Rough figures, taken from calculations and perturbed at random.

The E_c(second layer) - E_c(first layer) that approximate HSE06+SOC assigns to the AlAs0.625P0.375/GaAs0.3125P0.6875 heterojunction, strained to AlAs0.625P0.375 (001) is 0.56 eV.
The approximate HSE06+SOC value of the E_c(second layer) - E_c(first layer) for AlAs/In0.125Ga0.875As on GaAs(110) is about -0.15 eV.
For a system consisting of the Al0.125Ga0.875P/In0.0625Ga0.9375P heterojunction, strained to GaP (001), the approximate HSE06+SOC E_c(second layer) - E_c(first layer) is 0.0 eV.
If you need the E_c(second layer) - E_c(first layer) for the Cd0.875Mg0.125S/Zn0.1875Mg0.8125S0.3125Se0.6875 heterojunction, strained to InP (001), approximate HSE06+SOC gives about 0.8 eV.
The short answer is that the approximate HSE06+SOC E_c(second layer) - E_c(first layer) for the Cd0.5625Mg0.4375S/Hg0.4375Zn0.5625S0.8125Se0.1875 heterojunction, strained to ZnSe (001) is -0.69 eV.
With approximate HSE06+SOC, the E_c(second layer) - E_c(first layer) for the In0.25Al0.5Ga0.25N/In0.125Al0.75Ga0.125N heterojunction, strained to GaN (0001) is 0.78 eV.
The approximate HSE06+SOC result for the E_c(second layer) - E_c(first layer) of the In0.3125Al0.6875As/In0.1875Ga0.8125As0.375Sb0.625 heterojunction, strained to InP (001) is about -0.16 eV.
Entry for the In0.1875Ga0.8125P/In0.1875Al0.8125As0.5625P0.4375 heterojunction, strained to In0.1875Ga0.8125P (001): approximate HSE06+SOC E_c(second layer) - E_c(first layer) = -0.38 eV.
